Compound; Symmetry; Theory; Remark; Estimated Eg [eV]
RbEr(TeO3)Cl2; P21/c; ML-HSE06; 4f levels left out; 5.50